Task: estimate the ML-r²SCAN shifted to the HSE06 gap result for LiFeAlH6 in P63.
Answer: static refractive index n(0) 2.03

Task: estimate the ML-r²SCAN shifted to the HSE06 gap result for CsCd(BiO₂)₃ in R3, rhombohedral.
Answer: static refractive index n(0) 2.16

Q: What does ML-r²SCAN+U shifted to the HSE06 gap give for ScSnF₅ in Immm, orthorhombic?
A: The static refractive index n(0) is 1.60.

Q: What does ML-r²SCAN shifted to the HSE06 gap give for Cs₆CaV₂O₈Te in P3̄m1, trigonal?
A: The static refractive index n(0) is 1.88.

Q: What does ML-r²SCAN+rVV10 shifted to the HSE06 gap give for C₃H₉NOSi in P2₁/c, monoclinic?
A: The static refractive index n(0) is 1.583.

Task: estimate the ML-r²SCAN shifted to the HSE06 gap result for Ag2NiScF7 in Imm2.
Answer: static refractive index n(0) 1.585

Task: estimate the ML-r²SCAN shifted to the HSE06 gap + SOC result for Cs₄Na₂Ca₆Bi₃Sb₃ in I4/m, tetragonal.
Answer: static refractive index n(0) 2.81

Task: estimate the ML-r²SCAN shifted to the HSE06 gap result for La₂O₂(SO₄) in I4̄2m, tetragonal.
Answer: static refractive index n(0) 1.81

Task: estimate the ML-r²SCAN shifted to the HSE06 gap result for RaSeO₃ in P2₁/c, monoclinic.
Answer: static refractive index n(0) 1.81

Q: What does ML-r²SCAN shifted to the HSE06 gap give for ReAgAsF₁₀ in P3̄1c, trigonal?
A: The static refractive index n(0) is 1.569.

Task: estimate the ML-r²SCAN shifted to the HSE06 gap result for Cs₂CuF₆ in I4/mmm, tetragonal.
Answer: static refractive index n(0) 1.69

Task: estimate the ML-r²SCAN+rVV10 shifted to the HSE06 gap result for MnAsSe₃ in C2/m, monoclinic.
Answer: static refractive index n(0) 3.06